Rough figures, taken from calculations and perturbed at random.

When the nitrogen–phosphorus complex (NO–PSi) in zircon (ZrSiO4) is treated with approximate HSE06, the transition level below conduction band (+1/0) is 4.86 eV.
The table lists the approximate HSE06 transition level below conduction band (+1/0) for the arsenic–arsenic complex (AsB–AsB) in cubic boron arsenide (F-43m, No. 216) as about 1.1 eV.
Note on the nitrogen–hydrogen complex (N_O–H_i) in cubic scandia (Ia-3, No. 206): transition level below conduction band (+3/0) with approximate HSE06 is about 4.7 eV.
Here the transition level below conduction band (+2/0) for the oxygen–hydrogen complex (O_As–H_i) in cubic gallium arsenide is given by approximate HSE06 as about 1.02 eV.
The predicted transition level below conduction band (0/-1) for titanium-site gallium (GaTi) in rutile titanium dioxide (remark: sensitive to the host's soft mode), using approximate HSE06, is about 3.4 eV.
Note that the approximate HSE06 transition level below conduction band (-1/-2) for Ti on Si's site next to a vacancy of C in 4H-SiC (P63mc) is about 0.94 eV.
If you need the transition level below conduction band (-1/-2) for the magnesium–scandium complex (MgSi–ScSi) in 4H-silicon carbide (P6_3mc, No. 186), approximate HSE06 gives about 2.19 eV.
Evaluating the transition level below conduction band (+1/0) for the magnesium–yttrium complex (MgHf–YZr) in HZO (Pc, No. 7, ordered alloy) (remark: the host may rearrange around Mg_Hf–Y_Zr(+1); the host may rearrange around Mg_Hf–Y_Zr(0)) with approximate HSE06 gives 5.6 eV.
